Estimates, from a fitted model

# ML-estimated thermal conductivity λ [W/(cm K)]; ML-estimated Vickers hardness [GPa]
Zr₀.₈₉₆Si₀.₂₂₄Ir₀.₉₈Sb₀.₉ is 0.056 9.4
Ga0.03Si0.97 is 0.346 9.1
Fe₂C₂O₇ is 0.087 5.6
zirconium titanium iron arsenide Zr₀.₀₆Ti₀.₉₄FeAs is 0.0465 8.2
strontium chromium phosphide SrCr₂P₂ is 0.185 4.86
rubidium mercury platinum bromide Rb₂Hg₂PtBr₈ is 0.00331 0.53
gold phosphide AuP₂ is 0.0269 5.2
aluminum zinc silver sulfide Al₃Zn₂Ag₃S₈ is 0.0090 2.66
TlBiO2 is 0.0186 1.48
AgBiSe₀.₈S₀.₂O is 0.00485 1.16
Sn₀.₇₂₁Ge₀.₃₀₉Te is 0.0106 0.83
MgBrCl (magnesium bromide chloride) is 0.0251 0.79
SrZn2Bi2 [P-3m1] is 0.0188 1.51
BiCsSO is 0.0071 1.03
Nd₂Te₅O₁₃ is 0.0126 3.85
rubidium silver bismuth bromide Rb₂AgBiBr₆ is 0.00366 0.66